# Machine-learning estimates for possibly hypothetical materials (not simulated directly)

1. (ZnO)$_{0.63}$(Ga$_{2}$O$_{3}$)$_{0.199}$(In$_{2}$O$_{3}$)$_{0.171}$ glass: ML-DFT-r2SCAN (remark: a learned potential made the glass) static relative permittivity 13.4
2. 98CaO·2Al$_{2}$O$_{3}$ glass: ML-DFT-r2SCAN (remark: a learned potential made the glass) static relative permittivity 13.5
3. 81.6TiO$_{2}$·11.7Y$_{2}$O$_{3}$·6.7PbO glass: ML-DFT-r2SCAN (remark: a learned potential made the glass) static relative permittivity 28.6
4. Hf$_{0.56}$Al$_{0.44}$O$_{0.729}$N$_{0.701}$ glass: ML-DFT-r2SCAN (remark: a learned potential made the glass) static relative permittivity 18.0
5. amorphous Sb69Na18P9Te4 oxide: ML-DFT-r2SCAN (remark: a learned potential made the glass) static relative permittivity 12.8
6. amorphous N36Si37H23O4 at 2.627 g/cm³: ML-DFT-r2SCAN (remark: a learned potential made the glass) static relative permittivity 7.5
7. 63PbO·37TiO$_{2}$ glass: ML-DFT-r2SCAN (remark: a learned potential made the glass) static relative permittivity 23.4
8. amorphous Al72P11B9Si8 oxide: ML-DFT-r2SCAN (remark: a learned potential made the glass) static relative permittivity 6.81
9. 49.3In$_{2}$O$_{3}$·50.7SiO$_{2}$ glass: ML-DFT-r2SCAN (remark: a learned potential made the glass) static relative permittivity 11.6
10. amorphous Ti46Ga30Ge24 oxide: ML-DFT-r2SCAN (remark: a learned potential made the glass) static relative permittivity 15.2
11. 81ZnO·12SnO$_{2}$·7GeO$_{2}$ glass: ML-DFT-r2SCAN (remark: a learned potential made the glass) static relative permittivity 12.9
12. (TeO$_{2}$)$_{0.79}$(HfO$_{2}$)$_{0.21}$ glass: ML-DFT-r2SCAN (remark: a learned potential made the glass) static relative permittivity 19.0
13. Lu$_{16}$S$_{84}$ glass: ML-DFT-r2SCAN (remark: a learned potential made the glass) static relative permittivity 8.1
14. amorphous Y93Zn7 oxide: ML-DFT-r2SCAN (remark: a learned potential made the glass) static relative permittivity 18.1
15. 91.9HfO$_{2}$·8.1Nb$_{2}$O$_{5}$ glass: ML-DFT-r2SCAN (remark: a learned potential made the glass) static relative permittivity 20.0
16. 69.5SnO$_{2}$·19.8In$_{2}$O$_{3}$·10.8GeO$_{2}$ glass: ML-DFT-r2SCAN (remark: a learned potential made the glass) static relative permittivity 14.7
17. amorphous Sr84La16 oxide: ML-DFT-r2SCAN (remark: a learned potential made the glass) static relative permittivity 15.2
18. 42.9In$_{2}$O$_{3}$·31.4ZnO·17.1SiO$_{2}$·8.6HfO$_{2}$ glass: ML-DFT-r2SCAN (remark: a learned potential made the glass) static relative permittivity 14.5
19. 58CaO·23.5P$_{2}$O$_{5}$·18.5HfO$_{2}$ glass: ML-DFT-r2SCAN (remark: a learned potential made the glass) static relative permittivity 10.0
20. In$_{21}$Te$_{29}$Se$_{6}$S$_{44}$ glass: ML-DFT-r2SCAN (remark: a learned potential made the glass) static relative permittivity 22.3
21. amorphous Sb30Si17In11Se42: ML-DFT-r2SCAN (remark: a learned potential made the glass) static relative permittivity 20.4
22. 75.8SnO$_{2}$·14.3B$_{2}$O$_{3}$·9.9P$_{2}$O$_{5}$ glass: ML-DFT-r2SCAN (remark: a learned potential made the glass) static relative permittivity 10.3
23. 85.7ZrO$_{2}$·14.3Nb$_{2}$O$_{5}$ glass: ML-DFT-r2SCAN (remark: a learned potential made the glass) static relative permittivity 24.2
24. 62B$_{2}$O$_{3}$·19P$_{2}$O$_{5}$·19Al$_{2}$O$_{3}$ glass: ML-DFT-r2SCAN (remark: a learned potential made the glass) static relative permittivity 4.02
25. Se$_{19}$S$_{81}$ glass: ML-DFT-r2SCAN (remark: a learned potential made the glass) static relative permittivity 5.10
26. amorphous As43Ba18Se39: ML-DFT-r2SCAN (remark: a learned potential made the glass) static relative permittivity 15.1
27. Si$_{45}$C$_{18}$N$_{21}$H$_{16}$ glass (at.%, 2.388 g/cm3): ML-DFT-r2SCAN (remark: a learned potential made the glass) static relative permittivity 8.9
28. amorphous Pb79Si21 oxide: ML-DFT-r2SCAN (remark: a learned potential made the glass) static relative permittivity 17.6
29. Ge$_{11}$Te$_{83}$Se$_{6}$ glass: ML-DFT-r2SCAN (remark: a learned potential made the glass) static relative permittivity 31.5
30. Sc$_{45}$Ta$_{33}$S$_{22}$ glass: ML-DFT-r2SCAN (remark: a learned potential made the glass) static relative permittivity 17.7
31. amorphous La42Hf33Al25 oxide: ML-DFT-r2SCAN (remark: a learned potential made the glass) static relative permittivity 19.3
32. amorphous Y59Hf37Sr4 oxynitride with 20% N: ML-DFT-r2SCAN (remark: a learned potential made the glass) static relative permittivity 19.9